Estimated by a model fitted to DFT

1. CaHBr(001) on top of NaInS2(10-14): estimated r2SCAN+rVV10 W_sep 0.42 J m-2